Learned estimates of DFT results (not first-principles results)

According to ML-r2SCAN+D3, Rb3Ta2PdO8 (Cc) has a bulk elastic modulus of 68 GPa.